MnAl2VCu2Ag (I4mm); ML-r²SCAN; bulk modulus: 119 GPa